Approximate values from a learned model for possibly hypothetical materials:

When AsP₂ in Pna2₁ is calculated with ML-r²SCAN, the transverse sound speed is 2.58 km/s.